tetragonal Sc3Mg4N8 (space group I4/mmm) was studied in ML-r2SCAN, where its net moment equals 0.001 μB per atom.
Within ML-HSE06+D3, Na2ZnSiSe4 (space group I-4) is found to have a net moment of 0.000 μB per atom.
orthorhombic K2Mg3Se4 (space group Ibam) was studied in ML-r2SCAN+rVV10, where its net moment equals 0.000 μB per atom.
trigonal SiGe3Sb4Te4 (space group P-3m1) was studied in ML-r2SCAN, where its net moment equals 0.000 μB per atom.
monoclinic W7MoSi16O48 (space group C2) was studied in ML-r2SCAN+U, where its net moment equals 0.029 μB per atom.
Within ML-r2SCAN, orthorhombic La5Ga2Co3Si8 (space group Pmn21) is found to have a net moment of 0.001 μB per atom.
paralaurionite (Pb(OH)Cl) was studied in ML-r2SCAN+rVV10, where its net moment equals 0.000 μB per atom.
Within ML-r2SCAN, AlMo4Mg5 (space group P4/mmm) is found to have a net moment of 0.000 μB per atom.
hexagonal U2Be12As7 (space group P-6) was studied in ML-r2SCAN, where its net moment equals 0.071 μB per atom.
monoclinic CaZn3O4 (space group Cm) was studied in ML-r2SCANh, where its net moment equals 0.000 μB per atom.
tetragonal AgNpO2(SeO3) (space group P4) was studied in ML-r2SCAN, where its net moment equals 0.053 μB per atom.
rhombohedral YScP2 (space group R-3m) was studied in ML-r2SCAN, where its net moment equals 0.000 μB per atom.
cubic Cs2KAuF6 (space group Fm-3m) was studied in ML-r2SCAN, where its net moment equals 0.001 μB per atom.
Within ML-r2SCAN, hexagonal Pr3TaO4Cl6 (space group P63/m) (remark: 4f moments left out) is found to have a net moment of 0.000 μB per atom.
orthorhombic SrPt2Tl2 (space group Pnma) was studied in ML-r2SCAN, where its net moment equals 0.000 μB per atom.
cubic Ni20AlSn2Bi6 (space group Fm-3m) was studied in ML-r2SCAN, where its net moment equals 0.001 μB per atom.
Within ML-r2SCAN, hexagonal Sc3Ni2In4 (space group P-6) is found to have a net moment of 0.001 μB per atom.
Within ML-r2SCAN+U+rVV10, trigonal K3Ag2CdCl9 (space group P3) is found to have a net moment of 0.001 μB per atom.
Ge8Cu7Hg2 (space group I4/mmm) was studied in ML-r2SCAN, where its net moment equals 0.001 μB per atom.
tetragonal Sc4TiN4 (space group I4/m) was studied in ML-r2SCAN, where its net moment equals 0.001 μB per atom.
Within ML-r2SCAN, VInIr (space group Fdd2) is found to have a net moment of 0.001 μB per atom.
Within ML-r2SCAN, hexagonal Ca4Zn2W3O12 (space group P-62m) is found to have a net moment of 0.000 μB per atom.
Within ML-r2SCAN+rVV10, triclinic Ca16Zn7MnBi16 (space group P1) is found to have a net moment of 0.012 μB per atom.
tetragonal CdGeBi2 (space group I-42d) was studied in ML-r2SCAN+rVV10, where its net moment equals 0.000 μB per atom.